* As$_{2}$Bi$_{3}$ (space group R-3m, no. 166), neutral vacancy on the bismuth sublattice (VBi), Bi-rich limit: ML-r2SCAN+rVV10 defect formation enthalpy ΔH$_{f}$ 0.69 eV
* Si(110)–Zr$_{2}$Rh interface: ML-r²SCAN areal energy density of the interface -0.46 J/m2
* melt-quenched amorphous Zr$_{36}$In$_{5}$S$_{59}$ (at.%): ML-r2SCAN with HSE06's shift (remark: a learned potential made the glass; this method failed a lab check) predicted optical band gap (Tauc) 2.54 eV
* Al4InSb3Ir2Pt6 (space group P-6m2), (10-12) surface: ML-r²SCAN electron work function 4.63 eV
* melt-quenched amorphous (ZrO$_{2}$)$_{0.876}$(Al$_{2}$O$_{3}$)$_{0.124}$: ML-r2SCAN+rVV10 (remark: a learned potential made the glass) mass density 5.11 g/cm³
* β-Ga$_{1.75}$Al$_{0.25}$O$_{3}$/β-Al$_{1.25}$In$_{0.25}$Ga$_{0.5}$O$_{3}$ interface, (001) orientation, at the in-plane lattice constant of β-Al$_{0.5}$Ga$_{1.5}$O$_{3}$: an ML model of a dielectric-dependent hybrid+SOC (remark: this method failed a lab check) valence band discontinuity ΔE$_{v}$ (positive if higher in β-Al$_{0.25}$Ga$_{1.75}$O$_{3}$) 0.19 eV
* β-In$_{0.5}$Al$_{1.5}$O$_{3}$/β-Ga$_{0.75}$Al$_{1.25}$O$_{3}$ interface, (001) orientation, at the in-plane lattice constant of β-Ga$_{2}$O$_{3}$: an ML model of a dielectric-dependent hybrid+SOC (remark: this method failed a lab check) conduction band discontinuity ΔE$_{c}$ (positive if higher in β-Al$_{1.25}$Ga$_{0.75}$O$_{3}$) 0.27 eV
* GaZn$_{2}$VO$_{6}$ (space group P-1, no. 2): ML-r²SCAN optical dielectric constant 4.37
* molybdenum (Mo), dilute solid solution of gallium: ML-r²SCAN enthalpy of dissolution of the solute from its elemental form -0.22 eV
* NbV$_{3}$O$_{3}$ (space group Pmm2, no. 25): ML-r²SCAN enthalpy of formation -1.89 eV/atom
* Be$_{4}$HfTi$_{3}$O$_{12}$ (space group C2, no. 5): ML-r²SCAN predicted VBM–CBM gap 3.26 eV
* MoNi electrode on a-Al$_{2}$O$_{3}$, with 4.5 O/nm² at the interface: ML-r²SCAN (remark: a learned potential made the glass) W$_{sep}$ (unrelaxed) 2.07 J/m2